Output of a DFT surrogate for known or invented materials

ML-r2SCAN run on LaOs2Ga2 [I4/mmm] finished: lowest bulk plasmon energy = 14 eV
ML-r2SCAN run on Ge4Pd2Ga5 [P2/m] finished: lowest bulk plasmon energy = 15 eV
ML-r2SCAN run on IrFeSe [P3m1] finished: lowest bulk plasmon energy = 20 eV
ML-r2SCAN run on Ti3Ir2Zn [P-3] finished: lowest bulk plasmon energy = 14 eV
ML-r2SCAN run on Zn5Co5Ir4Ru2Pt4 [I-4m2] finished: lowest bulk plasmon energy = 20 eV
ML-r2SCAN run on GaNi7Sb2PN [P4/mmm] finished: lowest bulk plasmon energy = 18 eV
ML-r2SCAN run on MgSc2Ga3Co3Rh3 [F-43m] finished: lowest bulk plasmon energy = 15 eV
ML-r2SCAN run on Al8Ga5NiAg5 [R3m] finished: lowest bulk plasmon energy = 14 eV